Machine-learning estimates for possibly hypothetical materials (not simulated directly):

ML-DFT-r2SCAN predicts that Na3TcO5 (space group P3121) has a hole mass of 29.2 mₑ. ML-DFT-r2SCAN gives CaNi2P2 (103) (space group I4/mmm) a work function φ of 3.75 eV. ML-r2SCAN+rVV10 with HSE06 band edges predicts that TaB2 (0001) on SrMg2As2 (10-11) (remark: this method failed a lab check) has an Ec − EF at the interface of 0.31 eV. ML-DFT-HSE06 predicts that Cd7MgTe8 (space group F-43m) has a predicted band gap of 1.75 eV. ML-r2SCAN+rVV10 predicts that Fm-3m Ag(110) on Fm-3m InTe(111) (remark: this method failed a lab check) has an interface separation energy of 1.35 J/m2. ML-r2SCAN+rVV10 with HSE06 band edges predicts that N on Se's site in CaSe (space group P3221) (in the growth that favours it most) (remark: further charges may be stable) has a defect formation energy E^f for a mid-gap Fermi level of 1.66 eV. ML-DFT-r2SCAN gives ZrC on a Si (110) substrate, with Ag segregated at the interface an interfacial energy of 0.96 J/m2. ML-r2SCAN on a learned potential's paths gives Be diffusion via vacancies in WBe2 (space group P63/mmc) (path: the easiest) a diffusion barrier of 1.35 eV. ML-r2SCAN+rVV10 with HSE06 band edges gives the N_Se defect in BaSe2 (space group C2/c) (in the growth that favours it most) (remark: further charges may be stable) a defect formation energy E^f for a mid-gap Fermi level of 4.15 eV. ML-r2SCAN+rVV10 predicts that Sm and B on each other's sites in BSm3S6 (space group P21/m) (charge: 0) has a total energy change on exchanging the positions of two nearby atoms of 3.09 eV. ML-r2SCAN+U gives NaCrTi2O6 (space group C2/c) (remark: without LO-TO splitting) a highest Γ-point phonon frequency of 860 cm-1. ML-r2SCAN with HSE06 band edges predicts that the Li_Zn defect in ZnAlPSe (space group R3m) (in the growth that favours it most) (remark: further charges may be stable) has a defect formation energy E^f for a mid-gap Fermi level of 0.42 eV. ML-DFT-r2SCAN gives RaCaAlF7 (space group P2/c) an optical dielectric constant of 2.24. ML-DFT-r2SCAN gives a-B–Li–Si–O (23.4 at.% B, 12.1 at.% Li, 7.8 at.% Si and 56.7 at.% O) (remark: a learned potential made the glass) a zero-frequency dielectric constant of 4.94. ML-r2SCAN with HSE06 band edges predicts that Mg on Tb's site in TbPO4 (space group I41/amd) (in the growth that favours it most) (remark: further charges may be stable) has a defect formation energy E^f for a mid-gap Fermi level of -0.51 eV. ML-r2SCAN+rVV10 with HSE06 band edges predicts that WN (0001) on InP (110) (remark: this method failed a lab check) has an Ec − EF at the interface of 0.11 eV.